Surrogate-model predictions

β-N4Si3, Li–Be defect pair (Li_Si–Be_i) by ML-predicted hybrid DFT (HSE06) → complex binding energy (Fermi level in the middle of the gap, isolated defects minus complex) 4.83 eV
zinc-blende ZnS in F-43m, Ag on Zn's site next to interstitial Cr by ML-predicted hybrid DFT (HSE06) → complex binding energy (neutral defects, isolated defects minus complex) 2.46 eV
theta-Al2O3, N–Na defect pair (N_O–Na_Al) by ML-estimated hybrid DFT (HSE06) (remark: shallow levels aren't counted) → trap level Et − Ev (2-/3-) 4.35 eV
bixbyite O3Sc2, Nb–Re defect pair (Nb_Sc–Re_Sc) by surrogate hybrid DFT (HSE06) (remark: shallow levels aren't counted) → trap level Et − Ev (4+/3+) 2.62 eV
tetragonal HfO4Si in I41/amd, No. 141, As_i migration, zircon-type, 1+ charge state by estimated hybrid DFT (HSE06) → migration barrier 0.73 eV
h-BN in P63/mmc, No. 194, Al–W defect pair (Al_B–W_B) by ML-predicted hybrid DFT (HSE06) → complex binding energy ((Al_B-W_B)^0 formed from Al_B^0 + W_B^0, isolated defects minus complex) 0.66 eV
monoclinic gallium oxide (Ga2O3) in C2/m, No. 12, vacancy-mediated Se diffusion on the O sublattice, β-phase, neutral charge state by surrogate hybrid DFT (HSE06) → migration barrier 3.76 eV
cubic O3Y2 in Ia-3, No. 206, Ag–Ge defect pair (Ag_Y–Ge_Y) by ML-estimated hybrid DFT (HSE06) (remark: shallow levels aren't counted) → trap level Et − Ev (-/3-) 4.14 eV
4H-CSi, S–Cu defect pair (S_C–Cu_i) by ML-predicted hybrid DFT (HSE06) (remark: shallow levels aren't counted) → trap level Et − Ev (3+/+) 1.48 eV
diamond cubic Si in Fd-3m, Ag on Si's site next to Ge on Si's site by ML-predicted hybrid DFT (HSE06) → complex binding energy ((Ag_Si-Ge_Si)^- formed from Ag_Si^- + Ge_Si^0, isolated defects minus complex) 0.11 eV
α-quartz O2Si, Cu–Mg defect pair (Cu_Si–Mg_Si) by estimated hybrid DFT (HSE06) → complex binding energy (neutral defects, isolated defects minus complex) 2.82 eV
bixbyite In2O3, F–K defect pair (F_O–K_i) by estimated hybrid DFT (HSE06) → complex binding energy ((F_O-K_i)^2+ formed from F_O^+ + K_i^+, isolated defects minus complex) -0.3 eV
m-HfO2, C–W defect pair (C_O–W_Hf) by surrogate hybrid DFT (HSE06) (remark: shallow levels aren't counted) → trap level Et − Ev (6+/4+) 2.02 eV
C in Fd-3m, interstitial F next to interstitial Ni by ML-hybrid DFT (HSE06) (remark: shallow levels aren't counted) → trap level Et − Ev (0/-) 3.34 eV
rhombohedral AlLaO3 in R-3c, No. 167, N–Cl defect pair (N_O–Cl_i) by ML-hybrid DFT (HSE06) → complex binding energy (Fermi level at the conduction band minimum, isolated defects minus complex) 0.1 eV
La2O3 in P-3m1, C migration by the interstitial mechanism, hexagonal, charge 0 by ML-DFT (r2SCAN) → migration barrier 1.6 eV
SnO2 in P42/mnm, vanadium migration by the interstitial mechanism, rutile, charge +5 by ML-DFT (r2SCAN) → migration barrier 0.74 eV
wurtzite OZn in P63mc, No. 186, As–F defect pair (As_Zn–F_i) by ML-predicted hybrid DFT (HSE06) (remark: shallow levels aren't counted) → trap level Et − Ev (+/0) 1.89 eV
cubic indium phosphide (InP) in F-43m, No. 216, vacancy-mediated Mn diffusion on the In sublattice, zinc-blende, 2- charge state by ML-predicted DFT (r2SCAN) → migration barrier 1.91 eV
monoclinic O2Zr in P21/c, No. 14, As–Re defect pair (As_O–Re_Zr) by ML-predicted hybrid DFT (HSE06) → complex binding energy ((As_O-Re_Zr)^2- formed from As_O^- + Re_Zr^-, isolated defects minus complex) 0.77 eV
cubic titanium nitride (TiN) in Fm-3m, No. 225, vacancy-mediated Re diffusion on the N sublattice, rock-salt by ML-predicted DFT (r2SCAN) → migration barrier 3.71 eV
ZnTe in F-43m, Ga on Te's site next to In on Zn's site by ML-hybrid DFT (HSE06) → complex binding energy ((Ga_Te-In_Zn)^0 formed from Ga_Te^- + In_Zn^+, isolated defects minus complex) 0.73 eV
TiO2 in I41/amd, Mn migration by the interstitial mechanism, anatase, charge +1 by ML-estimated hybrid DFT (HSE06) → migration barrier 0.92 eV
cubic AsB in F-43m, No. 216, I_i migration, zinc-blende, 1- charge state by ML-predicted DFT (r2SCAN) → migration barrier 1.67 eV
wurtzite GaN in P63mc, No. 186, P–Si defect pair (P_N–Si_N) by surrogate hybrid DFT (HSE06) → complex binding energy (neutral defects, isolated defects minus complex) 0.42 eV
zinc-blende Si0.5Ge0.5, P–Pt defect pair (P_Ge–Pt_Si), compositionally ordered alloy by surrogate hybrid DFT (HSE06) → complex binding energy ((P_Ge-Pt_Si)^- formed from P_Ge^+ + Pt_Si^2-, isolated defects minus complex) 1.11 eV
zinc-blende AsGa, As–F defect pair (As_Ga–F_i) by ML-estimated hybrid DFT (HSE06) → complex binding energy ((As_Ga-F_i)^- formed from As_Ga^0 + F_i^-, isolated defects minus complex) 0.35 eV
zinc-blende GaSb in F-43m, Be on Ga's site next to Mn on Ga's site by surrogate hybrid DFT (HSE06) (remark: shallow levels aren't counted) → trap level Et − Ev (-/2-) 0.38 eV
alpha-quartz GeO2, Al–La defect pair (Al_Ge–La_Ge) by ML-estimated hybrid DFT (HSE06) → complex binding energy ((Al_Ge-La_Ge)^- formed from Al_Ge^- + La_Ge^0, isolated defects minus complex) 0.74 eV
zinc-blende GaP in F-43m, No. 216, Sc–H defect pair (Sc_Ga–H_i) by ML-estimated hybrid DFT (HSE06) → complex binding energy ((Sc_Ga-H_i)^- formed from Sc_Ga^0 + H_i^-, isolated defects minus complex) 0.4 eV
monoclinic ordered Hf0.5Zr0.5O2 in Pc, No. 7, Al–Be defect pair (Al_Zr–Be_Zr), compositionally ordered alloy by ML-hybrid DFT (HSE06) → complex binding energy ((Al_Zr-Be_Zr)^0 formed from Al_Zr^0 + Be_Zr^0, isolated defects minus complex) 1.39 eV
2H-WSe2 in P63/mmc, C on Se's site next to Si on W's site by ML-estimated hybrid DFT (HSE06) (remark: shallow levels aren't counted) → trap level Et − Ev (0/-) 0.3 eV